Q: What does ML-r²SCAN with HSE06 band edges give for Co at the Yb position (Co_Yb) in YbAl₃C₃ (No. 194) (at the defect's most favorable μ limit) (remark: further charges may be stable)?
A: The formation energy with Fermi level in mid gap is 3.2 eV.

Task: estimate the ML-r²SCAN+U and HSE06 result for Ba₂ScVCo₂AuO₉ (No. 2).
Answer: static dielectric constant 15

Task: estimate the ML-r²SCAN+rVV10 result for K₂Pt₂Ta (No. 71).
Answer: shear modulus 22 GPa

Q: What does ML-r²SCAN with HSE06 band edges give for Eu at the Sr position (Eu_Sr) in SrHfS₃ (No. 62) (remark: further charges may be stable)?
A: The transition level above valence band (+1/0) is 0.9 eV.